Estimates for ideal, clean interfaces

Calculations on Ta5B6 (111) covered by ErAs (100) with estimated r2SCAN+rVV10 yield an interfacial work of separation of 2.31 J m⁻². With estimated r2SCAN+rVV10, we obtain for P63/mmc VP(10-10) on I-42d SiO2(001) (remark: this method failed a lab check: work of separation) an interfacial work of separation of 1.46 J m⁻². Calculations on CaPtO3 (110) covered by ThN (100) with estimated r2SCAN+rVV10 (remark: this method failed a lab check: work of separation) yield an interfacial work of separation of 5.08 J m⁻². With estimated r2SCAN+rVV10, we obtain for cubic La (111) covered by Ta5Si3 (110) an interfacial work of separation of 3.14 J m⁻². Calculations on Li3NbO4 (100) covered by ScAs (100) with estimated r2SCAN+rVV10 (remark: this method failed a lab check: work of separation) yield an interfacial work of separation of 0.73 J m⁻². Calculations on GaAs (110) covered by TaGe2 (10-10) with estimated r2SCAN+rVV10 (remark: this method failed a lab check: work of separation) yield an interfacial work of separation of 1.55 J m⁻². Calculations on Ba3P4 (110) covered by Ge (100) with estimated r2SCAN+rVV10 yield an interfacial work of separation of 1.25 J m⁻². With estimated r2SCAN+rVV10, we obtain for Mg2Sn (111) covered by LaCu2 (0001) (remark: this method failed a lab check: work of separation) an interfacial work of separation of 1.59 J m⁻².